These calculated values have been blurred a little, so none is exact

approximate hybrid DFT (HSE06) run on alpha-Al2O3 (#167), complex of a vacant oxygen site and carbon incorporated on the oxygen sublattice (Va_{O}–C_{O}) (remark: the host may rearrange around C_O–v_O(+8); C_O–v_O(+8) may not be converged; C_O–v_O(+6) can rearrange into a lower defect; the host may rearrange around C_O–v_O(+6); C_O–v_O(+6) may not be converged) finished: (8+/6+) charge transition level above the VBM = 0.19 eV
approximate DFT (r2SCAN) run on SiC (P63mc), B migration by the vacancy mechanism, 4H, on Si's site, paired with a vacancy of Si, charge 0, unpaired electrons: 1 finished: migration energy for two-dimensional diffusion in the (0 0 1) plane = 6.82 eV
approximate hybrid DFT (HSE06) run on monoclinic HfO2 (P21/c), C on O's site next to In on Hf's site (remark: the host may rearrange around C_O–In_Hf(+2)) finished: (3+/2+) charge transition level above the VBM = 3.02 eV
approximate hybrid DFT (HSE06) run on diamond cubic Si, complex of platinum at a substitutional site and bismuth at a substitutional site (Pt_{Si}–Bi_{Si}) (remark: Bi_Si–Pt_Si(-1) has rearranged away from the named sites; Bi_Si–Pt_Si(-2) has rearranged away from the named sites; at or just beyond a band edge in HSE06) finished: (-/2-) charge transition level above the VBM = 1.24 eV